Q: What does ML-r²SCAN give for Mg2MnZn14Ni7 (space group No. 148)?
A: The density ρ is 7.38 g/cm3.

Task: estimate the ML-r2SCAN+rVV10 result for NaYb2AgS4 (space group No. 141).
Answer: density ρ 6.07 g/cm3

Q: What does ML-r²SCAN give for Sc5TaVNi2MoPt (space group No. 216)?
A: The density ρ is 7.60 g/cm3.

Q: What does ML-r²SCAN give for RuIr35B72 (space group No. 191)?
A: The density ρ is 12.7 g/cm3.